Rough figures, taken from calculations and perturbed at random.

When Rb2PtC2(10-10) on an InSbS3(001) substrate is treated with approximate r2SCAN+rVV10 with HSE06 band edges, the VBO (film − the substrate) is about 2.48 eV.
In the case of AgCl(100) on a TiO2(112) [I4_1/amd] substrate, the VBO (film − the substrate) from approximate r2SCAN+rVV10 with HSE06 band edges is 2.37 eV.
This section concerns P4mm BaTiO3(100) on F-43m TiPtGe(110), whose VBO (film − the substrate) in approximate r2SCAN+rVV10 with HSE06 band edges is about -2.95 eV.
In this work, the VBO (film − the substrate) for Fm-3m Rb2Se(110) on I4/mcm BaTe2(112) at the approximate r2SCAN+rVV10 with HSE06 band edges level is -1.5 eV.
The short answer is that the approximate r2SCAN+rVV10 with HSE06 band edges VBO (film − the substrate) for CdCN2(01-12) on a Ge2Sb2Te5(0001) substrate is -0.7 eV.
Modelling Ba2PbO4(001) on a Ca4P2O(001) substrate with approximate r2SCAN+rVV10 with HSE06 band edges, one finds that the VBO (film − the substrate) is about -2.32 eV.
For C2/c Ta2O5(100) on Pnnm FeSe2(010), approximate r2SCAN+rVV10 with HSE06 band edges gives the VBO (film − the substrate) as about -2.8 eV.
Here the VBO (film − the substrate) for F-43m TiPtGe(100) on P63/mmc YCuO2(11-22) is given by approximate r2SCAN+rVV10 with HSE06 band edges as about 2.47 eV.
Property: VBO (film − the substrate); system: Ge(100) on a DyCl3(001) substrate (remark: 4f levels left out); approximate r2SCAN+rVV10 with HSE06 band edges value: about 4.1 eV.
Result for cubic PbTiO3(100) on an orthorhombic SrZrO3(010) substrate, approximate r2SCAN+rVV10 with HSE06 band edges level, VBO (film − the substrate): about 0.69 eV.
Entry for PrSF(001) on a cubic C(100) substrate (remark: 4f levels left out): approximate r2SCAN+rVV10 with HSE06 band edges VBO (film − the substrate) = about -1.4 eV.
Property: VBO (film − the substrate); system: BaMg2P2(0001) on a ScAl3N4(010) [wurtzite (11-20)] substrate; approximate r2SCAN+rVV10 with HSE06 band edges value: 1.49 eV.
